Task: estimate the ML-HSE06 + SOC result for an In0.0625Al0.375Ga0.5625N/Ga0.375Al0.625N heterostructure, pseudomorphic on AlN(0001).
Answer: predicted E_g(first layer) 3.67 eV

Task: estimate the ML-r2SCAN+rVV10 shifted to the HSE06 gap result for H12C8ClO4 (P-1).
Answer: coefficient of direct absorption for 589 nm light 0.0 per μm